compound, space group, theory, vib. free energy (100 K) [meV atom⁻¹]
HgGa₂Se₄, I4̄, ML-r2SCAN, 19.5